Neural-network predictions for known or invented materials.

When Cu2Pd4Zn5 (space group Fmmm) is calculated with ML-r²SCAN, the lowest principal unscreened plasma frequency is 5.5 eV. We ran ML-r²SCAN on Ti2Zn6In4Ni3Rh (space group P-3m1) and found that its lowest principal unscreened plasma frequency is 2.3 eV. We ran ML-r²SCAN on Ta3Ni2Au (space group P4/mmm) and found that its lowest principal unscreened plasma frequency is 3.8 eV. We ran ML-r²SCAN on CaAg3 (space group P63/mmc) and found that its lowest principal unscreened plasma frequency is 5.4 eV. We ran ML-r²SCAN on Zr4AlZn3 (space group P4/mmm) and found that its lowest principal unscreened plasma frequency is 2.5 eV. We ran ML-r²SCAN on LiOs (space group P-6m2) and found that its lowest principal unscreened plasma frequency is 2.2 eV. We ran ML-r2SCAN+rVV10 on Ba2InBiP (space group P21/m) and found that its lowest principal unscreened plasma frequency is 0.8 eV. We ran ML-r²SCAN on V2TiIrSi2 (space group P-4m2) and found that its lowest principal unscreened plasma frequency is 2.4 eV. We ran ML-r²SCAN on Ba2Pd6InB (space group R-3m) and found that its lowest principal unscreened plasma frequency is 2.8 eV. We ran ML-r²SCAN on ZrV6Sn6 (space group P6/mmm) and found that its lowest principal unscreened plasma frequency is 2.1 eV. We ran ML-r²SCAN on Y4TiAl3 (space group P4/mmm) and found that its lowest principal unscreened plasma frequency is 1.8 eV. When Sn3Rh4Al (space group P4/mmm) is calculated with ML-r²SCAN, the lowest principal unscreened plasma frequency is 4.1 eV.